formula & theory & γ_int [J/m^2] \\
\hline
interface between VPd3 and GaP (100) & ML-r²SCAN & 0.3 \\